formula, theory, remark, Young's modulus [GPa]
"non-crystalline W–Ta–Se (39 at.% W, 20 at.% Ta and 41 at.% Se)", ML-r2SCAN+rVV10, a learned potential made the glass, 87